Values estimated by a neural network for known or invented materials (not first-principles results):

Task: estimate the ML-DFT-r2SCAN result for La2In2Ni in C2/m.
Answer: daylight transmittance of a 10 nm film 26.5 %

Task: estimate the ML-DFT-r2SCAN result for BeNi4Ru12Pt3 in C2/m.
Answer: daylight transmittance of a 10 nm film 9.1 %

Q: What does ML-DFT-r2SCAN give for CaIr4Al2 in I4/mmm?
A: The daylight transmittance of a 10 nm film is 19.7 %.

Task: estimate the ML-DFT-r2SCAN result for Zr4GeC2Bi in P4/m.
Answer: daylight transmittance of a 10 nm film 27.9 %

Q: What does ML-DFT-r2SCAN give for La7ZrZn38Ni2Pt14 in Immm?
A: The daylight transmittance of a 10 nm film is 27.4 %.

Task: estimate the ML-DFT-r2SCAN result for Ti2V5Rh3Au in Cmmm.
Answer: daylight transmittance of a 10 nm film 15.1 %

Q: What does ML-DFT-r2SCAN give for Si2FeGa in P-3m1?
A: The daylight transmittance of a 10 nm film is 25.2 %.

Task: estimate the ML-DFT-r2SCAN result for SrLa3InNi2Sb7 in I4mm.
Answer: daylight transmittance of a 10 nm film 32.1 %

Q: What does ML-DFT-r2SCAN give for Mo2PdB3 in P4mm?
A: The daylight transmittance of a 10 nm film is 19.1 %.

Task: estimate the ML-DFT-r2SCAN result for CaAg4Au in F-43m.
Answer: daylight transmittance of a 10 nm film 41.2 %

Q: What does ML-DFT-r2SCAN give for Ag2ZnHf6 in C2/m?
A: The daylight transmittance of a 10 nm film is 21.2 %.

Task: estimate the ML-DFT-r2SCAN result for YPt2SiAl in P4/nmm.
Answer: daylight transmittance of a 10 nm film 41.9 %

Task: estimate the ML-DFT-r2SCAN result for Cu3Co in P2/m.
Answer: daylight transmittance of a 10 nm film 24.6 %

Q: What does ML-DFT-r2SCAN give for Th4Cu3B8Ir9 in P4/mcc?
A: The daylight transmittance of a 10 nm film is 22.7 %.

Q: What does ML-r2SCAN+rVV10 give for Y4BiSb3 in Pm?
A: The daylight transmittance of a 10 nm film is 32.7 %.

Task: estimate the ML-DFT-r2SCAN result for Y3Au2In9 in Immm.
Answer: daylight transmittance of a 10 nm film 16.3 %

Task: estimate the ML-DFT-r2SCAN result for Co3AuB in C2/m.
Answer: daylight transmittance of a 10 nm film 23.7 %

Q: What does ML-DFT-r2SCAN give for CsHfTaIn2Au6 in I-4m2?
A: The daylight transmittance of a 10 nm film is 27.2 %.

Q: What does ML-DFT-r2SCAN give for Ba3Co7NiP6Pd6 in I4/mmm?
A: The daylight transmittance of a 10 nm film is 32.7 %.

Task: estimate the ML-DFT-r2SCAN result for Sb2Pt3Si4 in Cmce.
Answer: daylight transmittance of a 10 nm film 20.1 %

Q: What does ML-DFT-r2SCAN give for Ba2Mg2GeSi in P-6m2?
A: The daylight transmittance of a 10 nm film is 32.4 %.

Task: estimate the ML-DFT-r2SCAN result for Sn4RhAg in P4/mmm.
Answer: daylight transmittance of a 10 nm film 17.7 %

Task: estimate the ML-DFT-r2SCAN result for HfMnZn2 in Cmmm.
Answer: daylight transmittance of a 10 nm film 24.8 %

Task: estimate the ML-DFT-r2SCAN result for MnNi5Ge3 in P63/mcm.
Answer: daylight transmittance of a 10 nm film 28.8 %